Crystal, Symmetry, Method, Predicted band gap [eV]
monoclinic Zr5Ir3C2, "P2_1/m, no. 11", ML-r2SCAN meta-GGA, 0.00